At the ML-r²SCAN level, BaMg₂Ge₄Al in R3̄m, #166 shows an imaginary dielectric function ε_2 (interband only) at 0.75 eV of 23.
According to ML-r²SCAN, Sr3Ru8B6 in Fmmm has an imaginary dielectric function ε_2 (interband only) at 0.75 eV of 49.
According to ML-r²SCAN, PuNb₁₅Bi₃Sb₃ in Cmmm, #65 has an imaginary dielectric function ε_2 (interband only) at 0.75 eV of 54.
At the ML-r²SCAN level, Sr₄Al₁₂GaGe₇ in C2/m, #12 shows an imaginary dielectric function ε_2 (interband only) at 0.75 eV of 27.
At the ML-r2SCAN+rVV10 level, PrVSbRu in Cmm2, #35 shows an imaginary dielectric function ε_2 (interband only) at 0.75 eV of 29.
At the ML-r²SCAN level, YCo₂Cu₂Au in Pbam, #55 shows an imaginary dielectric function ε_2 (interband only) at 0.75 eV of 51.
At the ML-r²SCAN level, Ir₂AuNi₂ in P4/mbm, #127 shows an imaginary dielectric function ε_2 (interband only) at 0.75 eV of 101.
According to ML-r2SCAN+rVV10, Cu₁₆PtAu₉S₂ in Cmmm, #65 has an imaginary dielectric function ε_2 (interband only) at 0.75 eV of 56.